These calculated values have been blurred a little, so none is exact

## bixbyite In2O3 (space group Ia-3), Zn on In's site next to Zn on In's site
approximate HSE06 results
remark: the host may rearrange around Zn_In–Zn_In(+1)
(0/+) donor level above the valence band: 0.25 eV